Estimated by a model fitted to DFT

We ran ML-r²SCAN+rVV10 on Ti2GaC(0001) on top of GeAsSe(001) (remark: this method failed a lab check: work of separation) and found that its ideal work of separation (W_sep) is 2.7 J/m².
We ran ML-r²SCAN+rVV10 on I4/mcm Ta2B(101) on Fm-3m Cu(110) and found that its ideal work of separation (W_sep) is 4 J/m².
When TiSi2(021) [Cmcm] on top of NaInSe2(10-11) is calculated with ML-r²SCAN+rVV10 (remark: this method failed a lab check: work of separation), the ideal work of separation (W_sep) is 0.9 J/m².
When Mg4Ta2O9(0001) on top of AlSb(111)A is calculated with ML-r²SCAN+rVV10, the ideal work of separation (W_sep) is 0.9 J/m².
We ran ML-r²SCAN+rVV10 on B13C2(01-15) on top of AlInAs2(001) [zincblende (100)] (remark: this method failed a lab check: work of separation) and found that its ideal work of separation (W_sep) is 1.5 J/m².
When Fm-3m ZrN(100) on Pnma HfSi(110) is calculated with ML-r²SCAN+rVV10, the ideal work of separation (W_sep) is 1.9 J/m².
When MgAg(100) on top of Pt2Si(100) is calculated with ML-r²SCAN+rVV10, the ideal work of separation (W_sep) is 2.8 J/m².
We ran ML-r²SCAN+rVV10 on AlGaN2(010) [wurtzite (10-10)] on top of RbHoS2(10-11) and found that its ideal work of separation (W_sep) is 0.7 J/m².
We ran ML-r²SCAN+rVV10 on CuZn(110) on ScB2(10−11) (aluminium diboride structure) (remark: this method has passed no lab check, and failed one on pairs that react) and found that its separation work is 2.7 J/m².
When ScNiSb(110) on top of SrTa2O6(001) is calculated with ML-r²SCAN+rVV10, the ideal work of separation (W_sep) is 1.3 J/m².
When Cmcm YGe(001) on P21/m ZrSe3(001) is calculated with ML-r²SCAN+rVV10 (remark: this method failed a lab check: work of separation), the ideal work of separation (W_sep) is 1.2 J/m².
We ran ML-r²SCAN+rVV10 on TiGe2(111) on top of Cr2AlC(0001) and found that its ideal work of separation (W_sep) is 3.8 J/m².
We ran ML-r²SCAN+rVV10 on Pm-3m BaMoO3(100) on I4/mmm TiGa3(112) and found that its ideal work of separation (W_sep) is 2 J/m².
When Tb2O2Te(103) on top of BaCu4S3(011) is calculated with ML-r²SCAN+rVV10, the ideal work of separation (W_sep) is 1 J/m².
When Pm-3m ErMg(110) on R-3m RbTbSe2(10-14) is calculated with ML-r²SCAN+rVV10 (remark: this method failed a lab check: work of separation), the ideal work of separation (W_sep) is 1.1 J/m².
We ran ML-r²SCAN+rVV10 on Pd5B2(100) on top of Si2N2O(100) (remark: this method failed a lab check: work of separation) and found that its ideal work of separation (W_sep) is 3 J/m².
We ran ML-r²SCAN+rVV10 on RuSe2(100) on top of Ag3PO4(100) and found that its ideal work of separation (W_sep) is 1.3 J/m².
When ZrGe2(021) on top of BaTi2O5(10-1) is calculated with ML-r²SCAN+rVV10 (remark: this method failed a lab check: work of separation), the ideal work of separation (W_sep) is 1.4 J/m².
We ran ML-r²SCAN+rVV10 on Pm-3m MgAg(100) on Fm-3m ErAs(100) and found that its ideal work of separation (W_sep) is 1.3 J/m².
We ran ML-r²SCAN+rVV10 on I4/mmm Mn2Au(001) on Pnma CaTiO3(010) (remark: this method failed a lab check: work of separation) and found that its ideal work of separation (W_sep) is 2 J/m².
We ran ML-r²SCAN+rVV10 on TaAs2(20-1) on top of CdUO4(010) (remark: this method failed a lab check: work of separation) and found that its ideal work of separation (W_sep) is 1.2 J/m².
We ran ML-r²SCAN+rVV10 on GeS(100) on top of AlTaO4(010) and found that its ideal work of separation (W_sep) is 0.5 J/m².
We ran ML-r²SCAN+rVV10 on P63/mmc Er(10-10) on Pm-3m ZrRh3(110) and found that its ideal work of separation (W_sep) is 4.5 J/m².
We ran ML-r²SCAN+rVV10 on YSe(100) on top of Ni3Si(110) and found that its ideal work of separation (W_sep) is 2.5 J/m².
We ran ML-r²SCAN+rVV10 on CuAl(001) on top of Hf(10-11) and found that its ideal work of separation (W_sep) is 3.6 J/m².
We ran ML-r²SCAN+rVV10 on P-62m Pd2Si(10-10) on P42/mnm MnF2(110) (remark: this method failed a lab check: work of separation) and found that its ideal work of separation (W_sep) is 0.9 J/m².
We ran ML-r²SCAN+rVV10 on Cr(110) on top of InNbO4(110) (remark: this method failed a lab check: work of separation) and found that its ideal work of separation (W_sep) is 2.5 J/m².
When Fe(100) on top of ferroelectric orthorhombic ZrO2(110) is calculated with ML-r²SCAN+rVV10 (remark: this method failed a lab check: work of separation), the ideal work of separation (W_sep) is 1.7 J/m².
When Rb2HgO2(001) on top of tetragonal GeO2(100) is calculated with ML-r²SCAN+rVV10, the ideal work of separation (W_sep) is 0.3 J/m².
When CaF2(110) covered by Hf(0001) is calculated with ML-r²SCAN+rVV10 (remark: this method failed a lab check: a work of adhesion's change between two substrates), the separation work is 1 J/m².
When Pnnm Pd2B(010) on Pm-3m LuPd(110) is calculated with ML-r²SCAN+rVV10, the ideal work of separation (W_sep) is 2.8 J/m².
When Ti-terminated Ti5Si3(0001) covered by V(110) is calculated with ML-r²SCAN+rVV10 (remark: this method has passed no lab check, and failed one on pairs that react), the separation work is 3.9 J/m².